# Neural-network predictions for real and hypothetical materials (not calculations)

compound, space group, functional, estimated VBM–CBM gap [eV]
orthorhombic Ag2CdAlF7, Imma, ML-DFT-HSE06, 3.51
In4Ir, C2/m, ML-DFT-HSE06, 0.00